Estimated by a model fitted to DFT

wurtzite ZnO (P63mc), N on O's site next to Y on Zn's site by surrogate HSE => Eb (N(O)[-1] + Y(Zn)[+1] -> (N(O)-Y(Zn))[0], positive = bound) 0.68 eV
quartz (silica) (P3221, no. 154), F–Na complex (F(O)–Na(i)) by surrogate HSE => Eb (p-type limit, EF = Ev, positive = bound) -1.07 eV
2H-MoS2 (P63/mmc), S on Mo's site next to interstitial Li by ML-HSE => Eb (neutral defects, positive = bound) 1.35 eV
o-hafnia (Pca21, no. 29), H–Mn complex (H(i)–Mn(i)) by ML-HSE => Eb (H(i)[+1] + Mn(i)[+1] -> (H(i)-Mn(i))[+2], positive = bound) 0.03 eV
c-indium(III) oxide, C–H complex (C(In)–H(i)) by ML-predicted HSE => Eb (neutral defects, positive = bound) 1.32 eV
sinoite (disilicon dinitride oxide), Al–Mo complex (Al(Si)–Mo(Si)) by ML-HSE => Eb (Al(Si)[-1] + Mo(Si)[+1] -> (Al(Si)-Mo(Si))[0], positive = bound) 0.87 eV
zinc-blende InP (F-43m), Ga on In's site next to Li on In's site by ML-predicted HSE => Eb (Ga(In)[0] + Li(In)[-1] -> (Ga(In)-Li(In))[-1], positive = bound) 0.05 eV
h-BN (P63/mmc), Be on B's site next to In on B's site by estimated HSE => Eb (Be(B)[0] + In(B)[+1] -> (Be(B)-In(B))[+1], positive = bound) 1.29 eV
zinc-blende gallium antimonide (F-43m, no. 216), Mo–Sr complex (Mo(Ga)–Sr(Ga)) by surrogate HSE => Eb (neutral defects, positive = bound) 0.63 eV
diamond-cubic Ge (Fd-3m), interstitial Ge next to interstitial H by ML-HSE => Eb (EF = Ev + Eg/2, positive = bound) 1.85 eV
hexagonal gallium nitride, Nb–N complex (Nb(Ga)–N(i)) by ML-estimated HSE => Eb (neutral defects, positive = bound) 2.04 eV
2H-tungsten diselenide, Cl–F complex (Cl(i)–F(i)) by ML-HSE => Eb (neutral defects, positive = bound) 1.79 eV
wurtzite aluminum nitride, Mn–Zr complex (Mn(Al)–Zr(Al)) by estimated HSE => Eb (Mn(Al)[0] + Zr(Al)[+1] -> (Mn(Al)-Zr(Al))[+1], positive = bound) 0.22 eV
tetragonal STO, N–S complex (N(O)–S(O)) by surrogate HSE => Eb (N(O)[-1] + S(O)[+2] -> (N(O)-S(O))[+1], positive = bound) 0.78 eV
zinc-blende ZnS (F-43m, no. 216), Ca–Lu complex (Ca(Zn)–Lu(Zn)) by ML-predicted HSE => Eb (p-type limit, EF = Ev, positive = bound) 0.05 eV
hexagonal germania, Ti–Fe complex (Ti(Ge)–Fe(i)) by estimated HSE => Eb (EF = Ev + Eg/2, positive = bound) 0.12 eV
β-Ga2O3 (C2/m), Fe on Ga's site next to Ti on Ga's site by ML-HSE => Eb (Fe(Ga)[+1] + Ti(Ga)[+1] -> (Fe(Ga)-Ti(Ga))[+2], positive = bound) -0.23 eV
4H-silicon carbide (P63mc, no. 186), N–Pd complex (N(Si)–Pd(C)) by ML-estimated HSE => Eb (EF = Ev + Eg/2, positive = bound) 2.43 eV
diamond cubic silicon, Se–K complex (Se(Si)–K(i)) by estimated HSE => Eb (Se(Si)[0] + K(i)[+1] + e⁻ -> (Se(Si)-K(i))[0], positive = bound) 0.56 eV
rhombohedral perovskite LAO, C–Hf complex (C(O)–Hf(Al)) by estimated HSE => Eb (C(O)[0] + Hf(Al)[+1] -> (C(O)-Hf(Al))[+1], positive = bound) 0.3 eV
cubic gallium arsenide, C–K complex (C(As)–K(i)) by estimated HSE => Eb (neutral defects, positive = bound) 1.66 eV
ordered Hf0.5Zr0.5O2 (Pc, no. 7), Al–N complex (Al(Hf)–N(i)), an ordered alloy by ML-estimated HSE => Eb (Al(Hf)[-1] + N(i)[-1] -> (Al(Hf)-N(i))[-2], positive = bound) 0.15 eV
rutile titanium dioxide, vacancy–Mn complex (V(O)–Mn(i)) by estimated HSE => Eb (EF = Ev + Eg/2, positive = bound) 0.19 eV
zirconium silicate (I41/amd, no. 141), N–Nb complex (N(O)–Nb(Zr)) by ML-HSE => Eb (N(O)[-1] + Nb(Zr)[-1] -> (N(O)-Nb(Zr))[-2], positive = bound) -0.26 eV
α-aluminum oxide (R-3c, no. 167), K–S complex (K(Al)–S(O)) by surrogate HSE => Eb (K(Al)[+1] + S(O)[+4] -> (K(Al)-S(O))[+5], positive = bound) 4.27 eV
cubic Sc2O3 (Ia-3), interstitial Cr next to interstitial Mn by ML-HSE => Eb (Cr(i)[+2] + Mn(i)[+2] -> (Cr(i)-Mn(i))[+4], positive = bound) -0.64 eV
β-Si3N4 (P63/m), Ta on Si's site next to Te on N's site by ML-HSE => Eb (Ta(Si)[-1] + Te(N)[-1] -> (Ta(Si)-Te(N))[-2], positive = bound) 1.8 eV
wurtzite beryllium oxide, Hf–Mo complex (Hf(Be)–Mo(Be)) by ML-HSE => Eb (neutral defects, positive = bound) 1.91 eV
zinc-blende gallium phosphide (F-43m, no. 216), O–Li complex (O(P)–Li(i)) by ML-HSE => Eb (O(P)[-1] + Li(i)[+1] -> (O(P)-Li(i))[0], positive = bound) 1.03 eV
cubic diamond (carbon), N–Co complex (N(C)–Co(i)) by ML-HSE => Eb (N(C)[-1] + Co(i)[0] -> (N(C)-Co(i))[-1], positive = bound) 2.36 eV
zinc-blende SiGe (F-43m), P on Ge's site next to interstitial Ge, an ordered alloy by ML-estimated HSE => Eb (P(Ge)[+1] + Ge(i)[0] + e⁻ -> (P(Ge)-Ge(i))[0], positive = bound) 0.75 eV
cubic calcium fluoride, Na–Sn complex (Na(Ca)–Sn(Ca)) by surrogate HSE => Eb (Na(Ca)[-1] + Sn(Ca)[+2] -> (Na(Ca)-Sn(Ca))[+1], positive = bound) 0.95 eV